Surrogate-model predictions

compound; theory; remark; result
ZrTe₂ (0001) [P3̄m1]/CuInO₂ (011̄2) [R3̄m] stack; surrogate r2SCAN+rVV10; this method failed a lab check: work of separation; separation work 0.5 J/m2
Ru₂Si (001) [Pnma]/LaCuO₃ (011̄2) [R3̄c] stack; surrogate r2SCAN+rVV10; -; separation work 4.1 J/m2
CoPt (001) [P4/mmm]/Cu₃Al (001) [Pmmn] stack; surrogate r2SCAN+rVV10; -; separation work 4 J/m2
Ce (111)/CaTiO₃ (100) interface; surrogate r2SCAN+rVV10; this method failed a lab check: a work of adhesion's change between two substrates; ideal work of separation (W_sep) 2 J/m2
Cmcm V2B3(111) on P-6m2 WC(10-10); surrogate r2SCAN+rVV10; -; separation work 4 J/m2
Bi₂O₂S (110) [Pnnm]/PrSF (001) [P4/nmm] stack; surrogate r2SCAN+rVV10; -; separation work 0.5 J/m2
Pmn21 WTe2(001) on P63/mmc Pm(0001); surrogate r2SCAN+rVV10; -; separation work 1.9 J/m2
Pb (001)/Mo-terminated Mo₃Si (001) interface; surrogate r2SCAN+rVV10; this method has passed no lab check, and failed one on pairs that react; ideal work of separation (W_sep) 2 J/m2